Machine-learning estimates, not calculations

| crystal | symmetry | case | theory | remark | result |
|---|---|---|---|---|---|
| cubic diamond (C) | - | O_C–Cl_i complex | surrogate HSE06 | - | binding energy (positive if they attract) (Fermi level at the valence band's top) 1.35 eV |
| HfO2 | Pca21 | W on Hf's site next to interstitial H | surrogate HSE06 | - | binding energy (positive if they attract) (between neutral defects) 1.81 eV |
| β-Ga2O3 | - | manganese hopping between interstitial positions, q=+4 | ML-estimated HSE06 | - | migration barrier 1.35 eV |
| α-Al2O3 | - | Be_Al–Be_Al complex | surrogate HSE06 | shallow levels aren't counted | transition level above valence band (+1/0) 1 eV |